Estimated by a model fitted to DFT

## CdS (110) [F-43m] with a ZrW2 (100) [Fd-3m] overlayer
ML-r2SCAN+rVV10 results
remark: this method failed a lab check: work of separation
work of separation per unit area: 2.58 J/m²

## KCl (100) [Fm-3m] with a Zr2Si (101) [I4/mcm] overlayer
ML-r2SCAN+rVV10 results
remark: this method failed a lab check: work of separation
work of separation per unit area: 0.67 J/m²

## Ti6O (0001) [P-31c] with a NbB2 (10-11) [P6/mmm] overlayer
ML-r2SCAN+rVV10 results
work of separation per unit area: 4.35 J/m²

## BaGeO3 (001) [P212121] with a Cu (111) [Fm-3m] overlayer
ML-r2SCAN+rVV10 results
remark: this method failed a lab check: work of separation
work of separation per unit area: 0.7 J/m²